Machine-learning estimates for materials that may not exist (not simulated directly)

We ran ML-r²SCAN+rVV10 with HSE06 band edges on Pt(111) in contact with Na2O(111) and found that its n-type SBH is 2.66 eV. We ran ML-r²SCAN+rVV10 with HSE06 band edges on La(111) in contact with Mg-terminated KMgF3(001) and found that its n-type SBH is 2.64 eV. When Mo(110) on Pb-ended PbTiO3(100) (tetragonal perovskite structure) is calculated with ML-r²SCAN+rVV10 with HSE06 band edges, the n-type SBH is 0.69 eV. We ran ML-r²SCAN+rVV10 with HSE06 band edges on Ni(001) in contact with CaF2(110) and found that its n-type SBH is 4.11 eV. When Cu(111) on LaScO3(010) (orthorhombic perovskite structure) is calculated with ML-r²SCAN+rVV10 with HSE06 band edges, the n-type SBH is 3.28 eV. We ran ML-r²SCAN+rVV10 with HSE06 band edges on Pd(001) in contact with Al-terminated LiAlO2(101) and found that its n-type SBH is 3.73 eV. We ran ML-r²SCAN+rVV10 with HSE06 band edges on CuAu(101) in contact with Li-terminated LiAlO2(101) and found that its n-type SBH is 3.20 eV. When Hf(0001) in contact with LiCl(110) is calculated with ML-r²SCAN+rVV10 with HSE06 band edges, the n-type SBH is 2.75 eV. We ran ML-r²SCAN+rVV10 with HSE06 band edges on Fe(110) in contact with AlN(11−20) and found that its n-type SBH is 2.76 eV. We ran ML-r²SCAN+rVV10 with HSE06 band edges on Mg(0001) in contact with LiAlO2(100) and found that its n-type SBH is 1.72 eV. When Bi(0001) in contact with GaPO4(01−12) is calculated with ML-r²SCAN+rVV10 with HSE06 band edges, the n-type SBH is 2.19 eV. We ran ML-r²SCAN+rVV10 with HSE06 band edges on TiAl(101) on NaF(110) (rock salt structure) and found that its n-type SBH is 1.87 eV. We ran ML-r²SCAN+rVV10 with HSE06 band edges on Fe(110) in contact with HfGeO4(112) and found that its n-type SBH is 2.54 eV. We ran ML-r²SCAN+rVV10 with HSE06 band edges on Ir(001) on Si2N2O(010) (sinoite structure) and found that its n-type SBH is 4.46 eV. We ran ML-r²SCAN+rVV10 with HSE06 band edges on Zn(0001) in contact with corundum-type Ga2O3(01−12) and found that its n-type SBH is 0.91 eV. We ran ML-r²SCAN+rVV10 with HSE06 band edges on Ni(001) in contact with PbO(001) and found that its n-type SBH is 0.73 eV. When Pd(001) in contact with HfSiO4(101) is calculated with ML-r²SCAN+rVV10 with HSE06 band edges, the n-type SBH is 4.31 eV. When Sb(0001) in contact with Ca-terminated CaZrO3(010) is calculated with ML-r²SCAN+rVV10 with HSE06 band edges, the n-type SBH is 3.28 eV. We ran ML-r²SCAN+rVV10 with HSE06 band edges on Cu(001) on MgF2(100) (rutile structure) and found that its n-type SBH is 2.56 eV. We ran ML-r²SCAN+rVV10 with HSE06 band edges on Pt(001) in contact with YTaO4(−111) and found that its n-type SBH is 2.59 eV. When Ba(110) in contact with MgGa2O4(001) is calculated with ML-r²SCAN+rVV10 with HSE06 band edges, the n-type SBH is 0.24 eV. When Pt3Sn(111) in contact with LaPO4(001) is calculated with ML-r²SCAN+rVV10 with HSE06 band edges, the n-type SBH is 3.88 eV. When W(110) in contact with Sc2Si2O7(111) is calculated with ML-r²SCAN+rVV10 with HSE06 band edges, the n-type SBH is 2.01 eV. When Pt(111) on LiTaO3(11−20) (lithium niobate structure) is calculated with ML-r²SCAN+rVV10 with HSE06 band edges, the n-type SBH is 2.08 eV.